Output of a DFT surrogate for real and hypothetical materials (not calculations).

At the ML-r²SCAN level, an YPt₃/InAs (110) stack shows an interface energy of 0.33 J/m².
According to ML-r²SCAN, ZrNi2Ga on GaN(10-10) has an interface energy of 0.64 J/m².
At the ML-r²SCAN level, ErAu on InAlP2(001) shows an interface energy of -0.44 J/m².
According to ML-r²SCAN, a VSi₂/GaSb (110) stack has an interface energy of 1.57 J/m².
According to ML-r²SCAN, NbZn3 on InGaP2(110) has an interface energy of 0.84 J/m².
According to ML-r²SCAN, a NbPtSi/GaAs (110) stack has an interface energy of 1.27 J/m².
At the ML-r²SCAN level, an AuSn/GaP (100) stack shows an interface energy of 0.78 J/m².
At the ML-r²SCAN level, La3In on 4H-SiC(000-1) shows an interface energy of 1.14 J/m².